Learned estimates of DFT results (not simulated directly)

Calculations on ZnNiFeGaO5 (space group P3m1) with ML-HSE06 yield a predicted band gap of 2.66 eV.

Calculations on Ti6ON2 (space group P-31m) with ML-r2SCAN, quasi-harmonic to first order yield an average linear CTE at 300 K (r2SCAN) of 6.5 ppm/°C.

With ML-r2SCAN, we obtain for crystalline Hf3Sc in contact with a-Al2O3, with 4.5 interfacial O atoms per nm² (remark: a learned potential made the glass) a W_sep (unrelaxed) of 3.10 J m⁻².

With ML-r2SCAN+U, we obtain for Cr3Fe5Cu3O16 (space group P222) an effective mass (holes) of 5.0 m_0.

With ML-r2SCAN+rVV10, we obtain for SrCa2I6 (space group C2/m) an effective mass (holes) of 1.23 m_0.

Calculations on a NbIr3/Ga2AsSb(001) Schottky contact with ML-r2SCAN with HSE06 band edges (remark: this method failed a lab check) yield a Schottky barrier Φn of 0.18 eV.

Calculations on triclinic Ca3Mn2NiMoO10 (space group P1) with ML-HSE06 yield a predicted band gap of 1.51 eV.

With ML-r2SCAN+rVV10, we obtain for a neutral vacant Te site in rhombohedral CsGdTe2 (space group R-3m) (in the tellurium-rich limit) an energy of formation of 4.34 eV.

With ML-r2SCAN, we obtain for As-doped Au at 650 K a Gibbs free energy of grain boundary segregation of -0.38 eV.

With ML-r2SCAN+rVV10, we obtain for monoclinic BaGa4O7(110) (space group C2/c) a VBM depth below vacuum of 5.78 eV.

Calculations on the cubic YH2(111)/cubic GaAs(110) interface with ML-r2SCAN+rVV10 (remark: this method failed a lab check) yield a work per unit area to separate the interface into two free surfaces of 1.34 J m⁻².

Calculations on a neutral vacant In site in hexagonal In2Pd6B (space group P-62m) (in the indium-rich limit) with ML-r2SCAN yield an energy of formation of 2.35 eV.

Calculations on hexagonal Na6CoSe4 (space group P6_3mc) with ML-r2SCAN yield an E_f of -1.11 eV/atom.

With an ML model of the study of adsorption in HSE06+D4 (starting from r2SCAN's structures), we obtain for the (010) surface of Al4P3Se (space group Cmmm) an E_ads(H) from HSE06+D4 of 0.00 eV.

Calculations on tetragonal Ga3BSb3Te2Se3 (space group P4/nmm) with ML-r2SCAN+rVV10 yield a B0 of 34.5 GPa.

Calculations on Va_Ba migration in orthorhombic BaNi2S3 (space group Cmmm) (ion charge: 2, path: the easiest) with ML-HSE06 on a learned potential's paths yield a diffusion energy barrier of 1.35 eV.

With ML-r2SCAN+rVV10 with HSE06 band edges, we obtain for C2/c GdNbO4(110) on P6322 SrTa4O11(10-12) (remark: 4f levels left out) a valence band step from the substrate to the film of -0.11 eV.

With ML-r2SCAN, we obtain for monoclinic Ag3ZnF6 (space group P2_1/c) a shear elastic modulus of 14.3 GPa.

Calculations on crystalline Ti3MoN4 in contact with a-HfO2, with 4.5 interfacial O atoms per nm² with ML-r2SCAN (remark: a learned potential made the glass; this method failed a lab check) yield a metal gate effective work function of 5.13 eV.

With ML-r2SCAN, we obtain for tetragonal PdPt15Zn4 (space group P4/mmm) a shear elastic modulus of 75 GPa.

Calculations on Fm-3m NdS(100) on R-3m B6P(10-11) with ML-r2SCAN+rVV10 with HSE06 band edges (remark: this method failed a lab check; 4f levels left out) yield a Schottky barrier Φn of 1.66 eV.

With ML-r2SCAN+rVV10, we obtain for glassy SnHfWOx (Sn:Hf:W = 48:35:17) (remark: a learned potential made the glass) a mass per unit volume of 7.41 g/cm3.

Calculations on triclinic NiSbO(PO4) (space group P-1) with ML-r2SCAN+U yield an electron effective mass of 4.0 m_0.

With ML-r2SCAN, we obtain for triclinic K5UO2(HSO4)(SO4)3·H2O (space group P-1) an effective mass (holes) of 29.2 m_0.

With ML-HSE06, we obtain for rhombohedral Dy2GeCl2 (space group R-3m) (remark: 4f levels left out) a predicted band gap of 0.49 eV.

With ML-r2SCAN, we obtain for YZr20C21N5 (space group C2/m) a shear elastic modulus of 164 GPa.

Calculations on antisite Ir on the Zr sublattice in triclinic Zr24IrO47 (space group P1) with ML-r2SCAN with HSE06 band edges (remark: further charges may be stable) yield an ε(1+/0) − Ev of 0.80 eV.

Calculations on monoclinic Ba18TiAs3P9N9 (space group P2_1/c) with ML-r2SCAN+rVV10 yield an effective mass (holes) of 2.82 m_0.

With an ML model of a dielectric-dependent hybrid + spin-orbit coupling, we obtain for the β-Al0.75In0.5Ga0.75O3/β-Ga1.75In0.25O3 heterojunction, (−201) orientation, at the in-plane lattice constant of β-Al0.5Ga1.5O3 (remark: this method failed a lab check) a valence band step from the second layer to the first layer of 0.17 eV.

Calculations on Pm-3m LaB6(111) on P63mc CdSe(10-10) with ML-r2SCAN+rVV10 with HSE06 band edges (remark: this method failed a lab check) yield a Schottky barrier Φn of -0.02 eV.

Calculations on cubic Ni2SiGa(110) (space group Fm-3m) with ML-RPBE yield a H adsorption energy (RPBE) of -0.03 eV.

Calculations on triclinic CuIrO (space group P-1) with ML-r2SCAN yield a predicted band gap of 0.00 eV.